# Values estimated by a neural network for possibly hypothetical materials

Y4Fe2O9 (space group P-31m) / ML-r2SCAN shifted to the HSE06 gap / ideal solar cell efficiency for a 0.5 μm thick absorber with direct absorption only 0.2 %
AgCuCdSiTe4 (space group I-4) / ML-r2SCAN shifted to the HSE06 gap / ideal solar cell efficiency for a 0.5 μm thick absorber with direct absorption only 32.0 %